Estimates from a network trained on simulations for possibly hypothetical materials (not first-principles results):

ML-r2SCAN run on Hf2Zr4Ni2Sn8Pd7 (Pm) finished: N(EF) = 0.283 per eV per atom
ML-r2SCAN run on rhombohedral HfTi₂CuCo₈ (R3m, no. 160) finished: N(EF) = 0.99 per eV per atom
ML-r2SCAN run on tetragonal Ti₄IrZn (P4/mmm, no. 123) finished: N(EF) = 0.577 per eV per atom
ML-r2SCAN run on Sc2Au3In (P-3m1) finished: N(EF) = 0.472 per eV per atom
ML-r2SCAN run on monoclinic Sc₈TlCu₄Se₄ (Pm, no. 6) finished: N(EF) = 0.578 per eV per atom
ML-r2SCAN run on CaScAg (Pnma) finished: N(EF) = 0.77 per eV per atom
ML-r2SCAN run on monoclinic Y₂ZrAl₂InRh₃ (P2/m, no. 10) finished: N(EF) = 0.667 per eV per atom
ML-r2SCAN run on monoclinic Mg₂Cu₂Pd₃ (C2/m, no. 12) finished: N(EF) = 0.319 per eV per atom